Machine-learning estimates, not calculations

formula & space group & case & theory & migration barrier [eV] \\
\hline
SiC (silicon carbide) & P6$_3$mc, #186 & diffusion of the Mn$_{\mathrm{Si}}$-V$_{\mathrm{Si}}$ complex, 4H, charge state -3 & estimated DFT-r2SCAN & 3.69 \\
GeO2 & P42/mnm & I migration by the interstitial mechanism, rutile, charge +1 & estimated DFT-HSE06 & 0.84 \\